At the ML-r2SCAN+rVV10 with HSE06 band edges level, Ge vacancy in HfGeTe3 [Pnma] (in the growth that favours it most) (remark: further charges may be stable) shows a defect formation energy with EF halfway between the VBM and CBM of 0.4 eV.
At the ML-r2SCAN with HSE06 band edges level, a Li atom occupying a Ca lattice site (Li_Ca) in orthorhombic BiAgCa2S4 [Fmm2, No. 42] (remark: further charges may be stable) shows an acceptor ionization energy (0/-) of 0.0 eV.
At the ML-r2SCAN+rVV10 level, Mg2TcBi [R-3m] shows an estimated VBM–CBM gap of 0.0 eV.
At the ML-r²SCAN level, a neutral O vacancy (V_O) in rhombohedral InGa3O6 [R-3, No. 148] (O-rich limit) shows a formation enthalpy of 4.6 eV.
According to ML-r²SCAN, the a-ZrO2/largely disordered Ir3Y interface, with 7 O/nm² at the interface (remark: a learned potential made the glass; this method failed a lab check) has an effective gate work function φm,eff of 4.7 eV.
According to ML-r²SCAN, HfNb2C2 [Immm] has an enthalpy of formation of -0.7 eV/atom.
At the ML-DD-r2SCANH with spin-orbit coupling level, rhombohedral PdAg2O3 [R3c, No. 161] shows an estimated VBM–CBM gap of 1.1 eV.
At the ML-r²SCAN level, trigonal IrCa2C2 [P-3m1, No. 164] shows a modulus of elasticity in shear of 30 GPa.
At the ML-r²SCAN level, the (001) surface of Cu3Si3B2 [P-1] shows a work function Φ of 4.8 eV.
At the ML-r2SCAN with hybrid band edges level, the a-HfTe1.22N0.52–MoSe2 monolayer interface (remark: a learned potential made the glass; this method failed a lab check) shows an electron barrier from MoSe2 into Hf1Te1.22N0.52 of 1.2 eV.
According to ML-r²SCAN, a neutral Ga vacancy (V_Ga) in tetragonal Ga3Mn4AgBa2 [P-4m2, No. 115] (Ga-rich limit) has a formation enthalpy of 1.8 eV.
According to ML-r2SCAN+rVV10 with HSE06 band edges, the γ-Li3PO4(100)/cubic PbS(100) interface, coincidence cell 2 has a hole barrier from Li3PO4 into PbS of -3.4 eV.
At the ML-r2SCAN+rVV10 level, silicon sodium oxynitride glass (Si0.83Na0.17O0.446N0.866) (remark: a learned potential made the glass) shows a ρ of 2.8 g/cm3.
At the ML-r²SCAN level, rhombohedral AlCdSbS [R3m, No. 160] shows a modulus of elasticity in shear of 25 GPa.
At the ML-r2SCAN+rVV10 with HSE06 band edges level, the orthorhombic CuTe(001)/hexagonal AlN(0001)B interface, coincidence cell 2 (remark: this method failed a lab check) shows a barrier height ΦBn of 4.2 eV.
At the ML model of a learned potential level, silicon lanthanum oxynitride glass (Si0.55La0.45O1.62N0.103) shows a ρ of 4.4 g/cm3.